Estimates, from a fitted model

# ML-estimated Debye temperature [K]; ML-estimated Vickers hardness [GPa]
B2CCo2Lu [I4/mmm, No. 139] | 425, 11.3
Na1.4Al0.98Si0.6Ga0.014 | 352, 2.60
HoNbNi | 213, 4.70
Ge2LuPd5 [I4/mmm, No. 139] | 238, 4.80
La2Pt | 163, 2.19
CEuGeW2 | 275, 6.7
Ca3CoSe4 | 261, 2.35
Al0.9Sn0.1 | 368, 1.92
Ni4Sb10.66Sn1.34 | 245, 4.52
Cs2(N3)I | 133, 0.74
AlGa2Zr5 | 335, 7.7
As7Cd3Rb3Sn3 | 186, 2.26
Eu2O13Si3Zr2 | 496, 10.6
Al3GdSi3 | 417, 5.1
CoMg2Si6Sr2 | 431, 5.8
SiTa3 | 283, 13.3
Ir2Pd15S15 | 268, 3.99
Rh3Ga14 | 311, 4.33
La2Ni2Sn [P4/mbm, No. 127] | 224, 3.74
AgS4SiZr | 263, 3.15
Al2Pd | 356, 5.1
ordered Mg0.75Cd0.25Se | 232, 1.36
Na2Ca5N4 | 428, 3.79
HfCu5Si2 | 377, 6.3
TaSe1.67S0.33 | 201, 3.02
Cr2.37Ni1.63 | 468, 6.4
SrTe2 | 197, 1.71
LaS3Sm | 284, 2.92
ReS4Si3 | 360, 5.4
YNi2N1.2Si0.8 [I4/mmm, No. 139] | 479, 8.3
GeRhZr | 360, 7.2
As4Dy3Te3 | 257, 3.61